tetragonal intermetallic Zr₈Al₄NiRu₃ (#123)
functional: ML-r²SCAN
plasma energy: 2.48 eV

tetragonal AgCdGaTe₃ (silver cadmium gallium telluride) (#122), tin substitutional on gallium
functional: an ML model of the study of a defect (r2SCAN, against HSE06's band edges)
remark: further charges may be stable
defect formation enthalpy at mid-gap E_F under the growth conditions most favourable to the defect: 0.62 eV